Predictions of a model fitted to DFT for real and hypothetical materials (not calculations)

| Compound | Space group | Method | CB1–CB2 separation [eV] |
|---|---|---|---|
| LiAgSe | Pmn21 | ML-r²SCAN | 1.30 |
| Ag3Co(NO2)6 | R-3 | ML-r2SCAN+U | 0.01 |
| MnSnBr4 | C2/m | ML-r2SCAN+rVV10 | 0.69 |
| ordered Na0.5Li1.5S | P21/m | ML-r²SCAN | 0.61 |
| Sr2GeP2 | P21/c | ML-r²SCAN | 0.10 |
| ordered Rb1.5Na0.5AgH3 | P-3m1 | ML-r²SCAN | 1.06 |
| Ge(SeS3)2 | Pa-3 | ML-r²SCAN | 0.34 |
| RuOS | Fdd2 | ML-r²SCAN | 0.15 |